Machine-learned estimates follow: all values approximate what the named method would give, and none is a calculation or measurement. Some random noise has been added.

If ML-HSE06 is used for the Cr-on-Mg substitution paired with an extra Cl atom between lattice sites at nearest-neighbour distance in MgO (Fm-3m) (remark: all defects neutral), the resulting defect-defect binding energy is 5.0 eV.
Question: For a substitutional Sb atom where Pt (fcc) meets SiGe(110) (remark: an idealized interface), what is the interfacial segregation energy in ML-r2SCAN? Answer: -1.7 eV.
Going by ML-HSE06, the defect-pair binding energy (all species neutral, positive for attraction) for the nearest-neighbour configuration of Al at an interstitial site and the Li-on-Si substitution in silicon should be about 4.37 eV.
Modelling the first-neighbour pair formed by a single Fe atom replacing Ti and substitutional Hf on the Ti site in rutile TiO2 with ML-HSE06, one finds that the pair binding energy (neutral charge states, negative if unbound) is 0.3 eV.
We report the ML-HSE06 binding energy of the added interstitial for an interstitial Fe atom added to a dopant-vacancy complex of composition BiV in Ge (Fd-3m) (remark: all defects neutral) as 2.9 eV.
The ML-r2SCAN value of the segregation energy (final minus initial energy as the dopant leaves the semiconductor interior for the best interface site) for interstitial Au at the interface of Si(110) with an overlayer of HfOs (remark: an idealized interface) is -2.35 eV.
When an extra Cu atom between lattice sites bound to a dopant-vacancy complex of composition Sn2V in germanium (remark: all defects neutral) is treated with ML-HSE06, the interstitial-to-cluster binding energy is about 2.7 eV.
For a system consisting of an interstitial B atom held at the vacancy-dopant cluster InV in Ge (Fd-3m), the ML-HSE06 capture energy (drop in energy on adding one neutral interstitial to the neutral cluster) is 4.7 eV.
For reference, the ML-HSE06 neutral binding energy (referenced to the two isolated neutral defects, positive if pairing is favoured) for the O-on-Si substitution paired with a single O atom replacing Si at nearest-neighbour distance in SiGe is about 0.72 eV.
Within ML-r2SCAN, the segregation energy for an interstitial Pt atom at the interface between NbGe2 and Si(110) (remark: an idealized interface) comes to -2.82 eV.
With ML-HSE06, the defect binding energy (pair and separate parts all uncharged, positive means bound) for the nearest-neighbour pair of the Co adatom and an extra Na atom on the monolayer in monolayer MoTe2 is 1.2 eV.
Note that the ML-r2SCAN dopant segregation energy (positive if the dopant prefers the semiconductor interior to every interface site) for one O atom in an interstitial position at the interface that Ge(110) forms with Pt (remark: an idealized interface) is -0.58 eV.
With the ML-r2SCAN functional, the best-site segregation energy for Be occupying one Ge site located at the Ge(001)/Er3Si5 (AlB2 type with ordered vacancies) boundary (remark: an idealized interface) works out to -1.6 eV.
With exchange and correlation described by ML-HSE06, the defect-pair binding energy for the Co_i defect and a vacancy on the O sublattice side by side in TiO2 (I41/amd) (remark: all defects neutral) is 0.71 eV.
For the segregation energy (minimum dopant energy over interface sites minus its energy within the semiconductor) of Be substituting for Si at the interface between LaGe and Si(111) (remark: an idealized interface), ML-r2SCAN yields -1.8 eV.
Modelling the Au(111)/rutile-type SnO2(110) interface after the addition of Al at an areal density of 11.6 nm^-2 (remark: not checked against measurements) with ML-r2SCAN, one finds that the relaxed adhesion energy (work per area to split the interface, minimized over which surface keeps the impurity) is 1.4 J/m².
As for wurtzite ZnO with an interstitial Sc atom sitting right next to a single Ti atom replacing Zn, the neutral-state binding energy with ML-HSE06 comes out at about -0.7 eV.
